ML-r2SCAN+U gives monoclinic LuGdSiO5 (space group P21/c) a bulk modulus of 141 GPa.
ML-r2SCAN+rVV10 predicts that monoclinic SnNa2O3 (space group C2/c) has a rigidity modulus of 64 GPa.
ML-r2SCAN+rVV10 predicts that P4/mmm CoPt(101) on R-3m Bi4Te3(10-14) (remark: this method failed a lab check) has an ideal work of separation (W_sep) of 1.8 J m-2.
ML-r2SCAN+rVV10 gives amorphous Te0.44Ge0.19S0.19Sb0.18 (remark: a learned potential made the glass) a density ρ of 5.1 g/cm³.
ML-r2SCAN with HSE06 band edges predicts that selenium incorporated on the phosphorus sublattice in monoclinic B3As2P (space group Cc) (remark: further charges may be stable) has a (+/0) charge transition level above the VBM of 1.7 eV.
ML-HSE06 with spin–orbit coupling predicts that the ZnO/InxAl1−xN (x = 0.375) heterojunction, coherently strained to (10−10)-oriented Mg0.1875Zn0.8125O (remark: this method failed a lab check) has a conduction band step from ZnO to In0.375Al0.625N of 0.0 eV.
ML-r2SCAN predicts that monoclinic CsIrTe2O8 (space group C2/m) has an effective mass of electrons of 0.9 m_0.
ML-r2SCAN predicts that amorphous Zr82Pt9Si9 oxide (remark: a learned potential made the glass) has a dielectric constant κ (static) of 21.
ML-r2SCAN+rVV10 with HSE06 band edges gives P6/mmm YGa2(0001) on Im-3 IrAs3(100) (remark: this method failed a lab check) a barrier height Φ_Bn of 1.1 eV.
ML-HSE06 gives P on S's site in Cu2ZnSiS4 (space group Pmn21) (remark: further charges may be stable) a (0/−) charge transition level above the VBM of 0.8 eV.
ML-r2SCAN predicts that monoclinic Ti4YLa4N10 (space group C2/m) has a bulk modulus of 162 GPa.
ML-r2SCAN predicts that hexagonal Al3ZrC3 (space group P63/mmc) has a bulk modulus of 195 GPa.